Properties predicted by machine learning for known or invented materials (not calculations)

We ran ML-r2SCAN+rVV10 with HSE06 band edges on the MgSiN2 (010)–Tl (0001) interface and found that its electron barrier is 2.8 eV.
We ran ML-r2SCAN+rVV10 with HSE06 band edges on Ag(111) on Ga2O3(11−20) (corundum structure) and found that its electron barrier is 0.6 eV.
We ran ML-r2SCAN+rVV10 with HSE06 band edges on the NaCl (001)–Al (111) interface and found that its electron barrier is 2.8 eV.
We ran ML-r2SCAN+rVV10 with HSE06 band edges on the baddeleyite-type ZrO2 (111)–W (110) interface and found that its electron barrier is 1.3 eV.